Machine-learning estimates, not calculations

zircon-type hafnium silicate, Mn diffusing interstitially, charge state +3 by ML-estimated r2SCAN meta-GGA => migration barrier 0.65 eV
diamond cubic silicon, pair made of a Li interstitial and a vanadium interstitial by estimated HSE06 hybrid DFT (remark: shallow levels aren't counted) => (+2/+1) double donor level above the valence band 0.53 eV
cuprite Cu₂O, boron-on-copper substitution neighboring a hafnium-on-copper substitution by surrogate HSE06 hybrid DFT => E_bind (neutral pair from neutral constituents, positive if bound) 0.09 eV
zinc-blende gallium arsenide, Li_Ga–O_i center by ML-predicted HSE06 hybrid DFT => E_bind ((Li_Ga–O_i)′′ from Li_Ga′′ + O_i×, positive if bound) 0.33 eV
zinc-blende GaP (space group F-43m), Te on P's site next to Zr on Ga's site by ML-predicted HSE06 hybrid DFT (remark: shallow levels aren't counted) => (+1/0) donor level below the conduction band 0.65 eV
theta-alumina, La_Al–Mg_Al center by ML-HSE06 hybrid DFT => E_bind (p-type limit, EF = Ev, positive if bound) 0.39 eV
germanium-I, O_i–O_i center by surrogate HSE06 hybrid DFT => E_bind ((O_i–O_i)× from O_i× + O_i×, positive if bound) 0.6 eV
alpha-quartz SiO2 (space group P3221), F on O's site next to interstitial Cu by surrogate HSE06 hybrid DFT => E_bind ((F_O–Cu_i)•• from F_O• + Cu_i•, positive if bound) -1.06 eV
zinc-blende Si0.5Ge0.5, Ta_Si–V_Si center, ordered arrangement of the alloy atoms by ML-estimated HSE06 hybrid DFT => E_bind ((Ta_Si–V_Si)• from Ta_Si• + V_Si×, positive if bound) 0.44 eV
ZrSiO4 (space group I41/amd), B on Si's site next to interstitial N by surrogate HSE06 hybrid DFT (remark: shallow levels aren't counted) => (-1/-2) double acceptor level above the valence band 3.87 eV
rutile tin dioxide, Hf_Sn–S_O center by ML-estimated HSE06 hybrid DFT => E_bind ((Hf_Sn–S_O)•••• from Hf_Sn× + S_O••••, positive if bound) 0.53 eV
rhombohedral perovskite lanthanum aluminate, C_Al–S_O center by surrogate HSE06 hybrid DFT => E_bind (p-type limit, EF = Ev, positive if bound) 0.82 eV
ordered Hf0.5Zr0.5O2 (space group Pc), Br_O–Sr_Hf center, ordered arrangement of the alloy atoms by ML-estimated HSE06 hybrid DFT => E_bind ((Br_O–Sr_Hf)••• from Br_O••• + Sr_Hf×, positive if bound) 0.99 eV
β-gallium oxide, F_O–Re_Ga center by ML-estimated HSE06 hybrid DFT => E_bind ((F_O–Re_Ga)• from F_O• + Re_Ga×, positive if bound) 0.03 eV
monoclinic zirconia (space group P2_1/c), V_O–N_i center by estimated HSE06 hybrid DFT (remark: shallow levels aren't counted) => (+4/+3) transition level above the valence band 1.4 eV
c-indium oxide, Cu_i–Cu_i center by estimated HSE06 hybrid DFT => E_bind (neutral pair from neutral constituents, positive if bound) 0.1 eV
sphalerite (zinc sulfide), Y_Zn–V_S center by ML-estimated HSE06 hybrid DFT => E_bind ((Y_Zn–V_S)• from Y_Zn• + V_S×, positive if bound) 0.83 eV
wurtzite AlN (space group P63mc), Al on N's site next to Te on N's site by estimated HSE06 hybrid DFT (remark: shallow levels aren't counted) => (+3/+2) triple donor level above the valence band 2.34 eV
Sc2O3 (space group Ia-3), Se migration by the vacancy mechanism, bixbyite, on O's site, paired with a vacancy of O, charge +2 by surrogate r2SCAN meta-GGA => migration barrier 2.17 eV
IGZO (space group P2/m), V_In–Zn_i center, ordered arrangement of the alloy atoms by ML-estimated HSE06 hybrid DFT => E_bind ((V_In–Zn_i)• from V_In′ + Zn_i••, positive if bound) 4.07 eV
zinc-blende ZnSe, Mn diffusing interstitially, charge state +2 by estimated r2SCAN meta-GGA => migration barrier 0.58 eV
α-quartz germanium dioxide (space group P3_121), pair made of a substitutional Mn impurity at the Ge site and a vanadium interstitial by surrogate HSE06 hybrid DFT => E_bind (neutral pair from neutral constituents, positive if bound) 2.65 eV
polar orthorhombic hafnium oxide (space group Pca2_1), Cu_Hf–In_Hf center by surrogate HSE06 hybrid DFT => E_bind (EF = Ev + Eg/2, positive if bound) -0.2 eV
ZnO (space group P63mc), In migration by the interstitial mechanism, wurtzite, charge +1 by ML-predicted r2SCAN meta-GGA => migration barrier 0.87 eV